Rough figures, taken from calculations and perturbed at random

- monoclinic HfO2 (space group P21/c), W on Hf's site next to a vacancy of O: approximate HSE (+/0) charge transition level above the VBM 3.6 eV
- 4H-silicon carbide (space group P63mc, hexagonal), Be_Si-Mg_Si: approximate HSE (remark: Be_Si–Mg_Si(-4) may not be converged) (3-/4-) charge transition level above the VBM 2.73 eV
- theta-alumina (space group C2/m, monoclinic), Si_Al-V_O: approximate HSE binding energy Eb (> 0 is attractive) for (Si_Al–V_O)^{0} from Si_Al^{0} + V_O^{0} 1.47 eV
- molybdenite (molybdenum disulfide) (space group P63/mmc, hexagonal), W_Mo-V_S: approximate HSE binding energy Eb (> 0 is attractive) for p-type limit, EF = Ev 0.29 eV
- bixbyite In2O3 (space group Ia-3), Sn on In's site next to interstitial O: approximate HSE binding energy Eb (> 0 is attractive) for EF = Ev + Eg/2 -0.3 eV
- monoclinic zirconia, N_O-Sc_Zr: approximate HSE (remark: the host may rearrange around N_O–Sc_Zr(+3)) binding energy Eb (> 0 is attractive) for (N_O–Sc_Zr)^{3+} from N_O^{4+} + Sc_Zr^{-} 1.04 eV
- hexagonal lanthanum oxide, V_O-H_i: approximate HSE binding energy Eb (> 0 is attractive) for (V_O–H_i)^{3+} from V_O^{2+} + H_i^{+} -0.53 eV
- HfZrO4 (space group Pc), Ta on Hf's site next to a vacancy of O, an ordered alloy: approximate HSE (2-/3-) charge transition level above the VBM 4.72 eV